According to ML-r²SCAN+rVV10, amorphous Al21.4Hf13.3Zr2.2O63.1 (remark: a learned potential made the glass) has a ΔEf of -3.45 eV per atom. According to ML-r2SCAN meta-GGA, amorphous iron-nickel-tantalum (54 at.% Fe, 36 at.% Ni and 10 at.% Ta) (remark: a learned potential made the glass) has a ΔEf of 0.05 eV per atom. According to ML-r²SCAN+rVV10, amorphous Ga36P29In21Ge14 oxide (remark: a learned potential made the glass) has a ΔEf of -2.10 eV per atom. At the ML-r²SCAN+rVV10 level, amorphous Al34.8Si2.4Bi2.4O60.5 (remark: a learned potential made the glass) shows a ΔEf of -3.11 eV per atom. According to ML-r²SCAN+rVV10, amorphous Al11.4Hf8.8In8.8Sn7.7O63.3 (remark: a learned potential made the glass) has a ΔEf of -2.68 eV per atom. At the ML-r²SCAN+rVV10 level, amorphous Al94Nb6 oxynitride with 22% N (remark: a learned potential made the glass) shows a ΔEf of -2.74 eV per atom. According to ML-r2SCAN meta-GGA, amorphous iron-cobalt-boron (76 at.% Fe, 15 at.% Co and 9 at.% B) (remark: a learned potential made the glass) has a ΔEf of 0.07 eV per atom. At the ML-r²SCAN+rVV10 level, amorphous SiC:H (35 at.% Si, 60 at.% C and 5 at.% H, mass density 2.423 g cm⁻³) (remark: a learned potential made the glass) shows a ΔEf of 0.43 eV per atom. At the ML-r²SCAN+rVV10 level, amorphous Si14.8In14.1Ga8.1O63 (remark: a learned potential made the glass) shows a ΔEf of -2.32 eV per atom. At the ML-r²SCAN+rVV10 level, amorphous germanium-arsenic (81 at.% Ge and 19 at.% As) (remark: a learned potential made the glass) shows a ΔEf of 0.15 eV per atom. According to ML-r²SCAN+rVV10, amorphous Al60Sc40 oxide (remark: a learned potential made the glass) has a ΔEf of -3.46 eV per atom. At the ML-r²SCAN+rVV10 level, amorphous Hf32.3Si1O66.7 (remark: a learned potential made the glass) shows a ΔEf of -3.71 eV per atom. At the ML-r²SCAN+rVV10 level, amorphous Si85N15 at 2.428 g/cm³ (remark: a learned potential made the glass) shows a ΔEf of 0.00 eV per atom. According to ML-r²SCAN+rVV10, melt-quenched amorphous 80.2HfO2-7La2O3-12.8ZnO (mol%) (remark: a learned potential made the glass) has a ΔEf of -3.57 eV per atom. According to ML-r²SCAN+rVV10, amorphous Hf19.4Ti12.6Ba2O66 (remark: a learned potential made the glass) has a ΔEf of -3.57 eV per atom. At the ML-r²SCAN+rVV10 level, amorphous Si44Ge23K22P11 oxide (remark: a learned potential made the glass) shows a ΔEf of -2.50 eV per atom. According to ML-r²SCAN+rVV10, amorphous Zn36.4In6.1Ga4.7O52.7 (remark: a learned potential made the glass) has a ΔEf of -1.62 eV per atom. According to ML-r²SCAN+rVV10, amorphous zirconium-antimony-tellurium-selenium (53 at.% Zr, 10 at.% Sb, 10 at.% Te and 27 at.% Se) (remark: a learned potential made the glass) has a ΔEf of -0.93 eV per atom. At the ML-r²SCAN+rVV10 level, amorphous Ti80Al20 oxide (remark: a learned potential made the glass) shows a ΔEf of -3.29 eV per atom. According to ML-r²SCAN+rVV10, amorphous tantalum-arsenic-selenium-sulfur (42 at.% Ta, 44 at.% As, 8 at.% Se and 6 at.% S) (remark: a learned potential made the glass) has a ΔEf of -0.43 eV per atom. According to ML-r²SCAN+rVV10, amorphous Si46B34Mg20 oxynitride with 6% N (remark: a learned potential made the glass) has a ΔEf of -2.69 eV per atom. According to ML-r²SCAN+rVV10, amorphous Al24Si8Ba8O60 (remark: a learned potential made the glass) has a ΔEf of -3.23 eV per atom. At the ML-r2SCAN meta-GGA level, amorphous cobalt-silver-boron (76 at.% Co, 10 at.% Ag and 14 at.% B) (remark: a learned potential made the glass) shows a ΔEf of 0.16 eV per atom. According to ML-r²SCAN+rVV10, amorphous calcium-tungsten-oxygen (23 at.% Ca, 4 at.% W and 73 at.% O, mass density 2.049 g cm⁻³) (remark: a learned potential made the glass) has a ΔEf of -2.51 eV per atom.